Machine-learning estimates for real and hypothetical materials (not first-principles results).

With ML-r2SCAN+rVV10, we obtain for monolayer MoSe2 on NiTe2 a unrelaxed work of separation of 0.30 J/m².

With ML-r2SCAN with HSE06 band edges, we obtain for RhTe on Si(111), with segregated Pt (remark: this method failed a lab check) an electron barrier of 0.55 eV.

With ML-r²SCAN, we obtain for KNb3O8(101) surface (space group Ibam) (from the bulk band edges) an ionization potential of 7.02 eV.

Calculations on MnIn2SeS3(001) surface (space group P1) with ML-r²SCAN yield a surface energy of 0.57 J/m2.